Machine-learning estimates, not calculations

compound; space group; system; method; remark; result
sapphire (Al2O3); -; Fe interstitial beside an Y_Al substitution; ML-estimated HSE06; shallow levels aren't counted; transition level above valence band (+1/0) 4.92 eV
HfO2; Pca21; In_Hf-La_Hf pair; ML-estimated HSE06; -; energy lowering upon pairing, In_Hf(+1) + La_Hf(+1) → In_Hf–La_Hf(+2) 0.75 eV